ML-r2SCAN meta-GGA predicts that the orthorhombic NiNbSi(111) surface (space group No. 63) has an adsorption energy of CO by r2SCAN of -1.98 eV.